Values estimated by a neural network for real and hypothetical materials:

1. Y₂ScMg₃ (P4/mmm, tetragonal): ML-r2SCAN optical reflectivity R at 633 nm 54.7 %
2. Ta₁₀Ga₆N (P3̄1m, trigonal): ML-r2SCAN optical reflectivity R at 633 nm 54.1 %
3. Ba3Mg11Ga5Pd2 (P6/mmm): ML-r2SCAN optical reflectivity R at 633 nm 62.4 %
4. Mg₆Pt₅Bi (Immm, orthorhombic): ML-r2SCAN optical reflectivity R at 633 nm 71.6 %
5. LaY₂Ir₉ (R3̄m, rhombohedral): ML-r2SCAN optical reflectivity R at 633 nm 65.7 %
6. Y2ScRh3 (Cmmm): ML-r2SCAN optical reflectivity R at 633 nm 54.3 %
7. Ce₆NbHg₆O₁₀ (Fm3̄m, cubic): ML-r2SCAN optical reflectivity R at 633 nm 37.7 %
8. Sc2CoGa (Amm2): ML-r2SCAN optical reflectivity R at 633 nm 55.9 %